Surrogate-model predictions

| crystal | system | functional | remark | location of ε(-2/-3) above the valence band edge [eV] |
|---|---|---|---|---|
| monoclinic HfO2 | F interstitial beside Fe substituting for Hf | ML-estimated HSE06 | shallow levels aren't counted | 3.55 |